Estimated by a model fitted to DFT

crystal  space group  system  method  remark  result
beta-Ga2O3  C2/m  In on Ga's site next to interstitial vanadium (V, which isn't a vacancy)  ML-predicted hybrid DFT (HSE06)  shallow levels aren't counted  transition level ε(2+/1+) measured from the VBM 3.14 eV
AlN  -  Clᵢ-V_Al complex  ML-predicted hybrid DFT (HSE06)  shallow levels aren't counted  transition level ε(2−/4−) measured from the VBM 5.41 eV